Estimates for ideal, clean interfaces

- hexagonal beryllium(0001)/rhombohedral nickel(II) sulfide (11-20): ML-predicted r²SCAN+rVV10 work of separation per unit area 1.92 J m-2
- Cmc21 Cs2Se3(010) on F-43m AlAs(100): ML-predicted r²SCAN+rVV10 work of separation per unit area 0.69 J m-2
- Pnma TiB(001) on Imm2 Cu2GeTe3(010): ML-predicted r²SCAN+rVV10 work of separation per unit area 2.57 J m-2
- cubic zirconium carbide (100)/cubic lanthanum monosulfide (100): ML-predicted r²SCAN+rVV10 work of separation per unit area 1.22 J m-2
- β-W(110)/rhombohedral TlErS2(0001): ML-predicted r²SCAN+rVV10 (remark: this method failed a lab check: work of separation) work of separation per unit area 1.58 J m-2
- yttrium(0001) on an Al-terminated 312 MAX-structured titanium aluminum carbide 312 (0001) substrate: ML-predicted r²SCAN+rVV10 (remark: this method has passed no lab check, and failed one on pairs that react) interface separation energy 2.97 J m-2
- cubic ScPt3(111)/tetragonal K2MgH4(001): ML-predicted r²SCAN+rVV10 (remark: this method failed a lab check: work of separation) work of separation per unit area 0.71 J m-2
- bcc chromium(111)/β-BaB2O4(11-20): ML-predicted r²SCAN+rVV10 (remark: this method failed a lab check: work of separation) work of separation per unit area 1.06 J m-2
- P6/mmm YB2(10-11) on Pm-3m TbMg(110): ML-predicted r²SCAN+rVV10 work of separation per unit area 2.11 J m-2
- titanium aluminide (101) on a ζ-Fe2N-structured ditungsten carbide (101) substrate: ML-predicted r²SCAN+rVV10 (remark: this method has passed no lab check, and failed one on pairs that react) interface separation energy 4.41 J m-2
- hexagonal palladium monotelluride (10-11)/hexagonal AuSn(10-11): ML-predicted r²SCAN+rVV10 work of separation per unit area 1.53 J m-2
- orthorhombic zirconium digermanide (010)/tetragonal tantalum arsenide (001): ML-predicted r²SCAN+rVV10 work of separation per unit area 4.39 J m-2
- Pm-3m YB6(110) on Pnma SrHfO3(001): ML-predicted r²SCAN+rVV10 (remark: this method failed a lab check: work of separation) work of separation per unit area 2.16 J m-2
- rock-salt neodymium nitride (100)/rhombohedral gallium oxide (01-12): ML-predicted r²SCAN+rVV10 work of separation per unit area 2.63 J m-2
- fcc rhodium(100)/rhombohedral RbErO2(0001): ML-predicted r²SCAN+rVV10 (remark: this method failed a lab check: work of separation) work of separation per unit area 0.5 J m-2
- monoclinic aluminum niobate (20-1)/cubic magnesium sulfide (100): ML-predicted r²SCAN+rVV10 work of separation per unit area 0.64 J m-2
- tetragonal CoPt(101)/rhombohedral indium monoselenide (0001): ML-predicted r²SCAN+rVV10 (remark: this method failed a lab check: work of separation) work of separation per unit area 0.74 J m-2
- monoclinic indium germanate (110)/tetragonal cesium azide (112): ML-predicted r²SCAN+rVV10 work of separation per unit area 0.65 J m-2
- tetragonal Sr2Nb5O9(001)/orthorhombic PtGeSe(010): ML-predicted r²SCAN+rVV10 (remark: this method failed a lab check: work of separation) work of separation per unit area 1.54 J m-2
- P212121 BaSiO3(001) on C2/c SrAl4O7(100): ML-predicted r²SCAN+rVV10 work of separation per unit area 1.12 J m-2
- trigonal silicon ditelluride (0001)/hexagonal magnesium telluride (10-10): ML-predicted r²SCAN+rVV10 (remark: this method failed a lab check: work of separation) work of separation per unit area 0.26 J m-2
- D03 triiron silicide (111)/benitoite-type BaTiSi3O9(0001): ML-predicted r²SCAN+rVV10 (remark: this method failed a lab check: work of separation) work of separation per unit area 1.77 J m-2
- tetragonal Cs2HgO2(101)/zinc-blende aluminum antimonide (111)B: ML-predicted r²SCAN+rVV10 work of separation per unit area 1.24 J m-2
- cubic BaMoO3(110)/tetragonal CoPt(100): ML-predicted r²SCAN+rVV10 work of separation per unit area 1.74 J m-2